Please note that all values here are machine-learned estimates of the indicated method's results, not actual calculations or measurements. Some random noise has been added.

For the relaxed adhesion energy (work per area to split the interface, minimized over which surface keeps the impurity) of an interface holding F at an areal density of 5.6 nm^-2 between Li(110) and AlN(11-20) (remark: this method failed its lab check), estimated r²SCAN+rVV10 yields 2.0 J/m2.
At the estimated HSE06 level, the interstitial binding energy (relative to the existing neutral cluster and a distant neutral interstitial, positive if bound) for the defect in diamond cubic Si (Fd-3m) made by adding one Mo atom in an interstitial position to the Be2V complex is 2.4 eV.
Checked the estimated r²SCAN+rVV10 interfacial work of separation (both surfaces relaxed, impurity retained by the one that binds it more strongly) for Bi(0001) on Ta2Si(101) with 1.3e15 Mn atoms per square centimetre between them (remark: this method has passed no lab check, and failed one on pairs that react) and got about 2.73 J/m2.
Going by estimated HSE06, the Eb for neutral defects (positive = bound) for the Cu–Al complex (Cu_Hf–Al_i) in hafnon (HfSiO4) should be about 8.9 eV.
[estimated HSE06] The attachment energy (one extra neutral interstitial joining a neutral cluster, positive if bound) for a single Cu interstitial attached to a monovacancy with four Bi substituted in its first shell in diamond cubic Si is about 0.58 eV.
Q: What is the estimated HSE06 binding energy (neutral defects, positive if bound) for the complex formed by an interstitial hydrogen atom and antimony at the oxygen position in ceria (CeO2)? A: 1.6 eV.
If estimated r²SCAN+rVV10 is used for a film of Au(001) on PtCoO2(01-12) with 12.7 atoms of B per square nanometre at the interface (remark: this method has passed no lab check, and failed one on pairs that react), the resulting interfacial work of separation (both surfaces relaxed, impurity retained by the one that binds it more strongly) is 1.63 J/m2.
Method: estimated HSE06; property: defect binding energy (pair and separate parts all uncharged, positive means bound); structure: a defect pair in WSe2 monolayer with an extra Mo atom on the monolayer next to a single Br atom replacing Se; value: 2.92 eV.
In estimated r2SCAN, the work of separation associated with Sb(0001) in contact with S-terminated Ti2SC(0001) across an interface containing 3.8e14 atoms/cm² of P (remark: not checked against measurements) is 0.1 J/m2.
Next is the defect in diamond cubic Si (Fd-3m, no. 227) made by adding interstitial F to the vacancy-centred Bi4V cluster (remark: all defects neutral), where estimated HSE06 puts the binding energy of the added interstitial at 0.35 eV.
Estimated HSE06 predicts the pair binding energy (> 0 is attractive) for neutral defects for interstitial Cl next to interstitial Na in diamond cubic Si (Fd-3m) to be 1.0 eV.
For a system consisting of the iron-tantalum pair (Fe_i–Ta_i) in zinc blende SiGe (alloy with ordered site occupancy), the estimated HSE06 association energy (positive means attraction) for neutral defects is about 1.90 eV.
If estimated r2SCAN is used for Cr(110) on N-terminated Ti3AlN(001) with 9.9 atoms/nm² of Cl trapped beneath the film (remark: not checked against measurements), the resulting impurity-modified work of separation is 0.7 J/m2.
When Ni2Si(100) covered first with H at a dose of 3.9e14 cm^-2 and then with Sb(0001) (remark: this method has passed no lab check, and failed one on pairs that react) is treated with estimated r²SCAN+rVV10, the relaxed work of adhesion is about 1.2 J/m2.
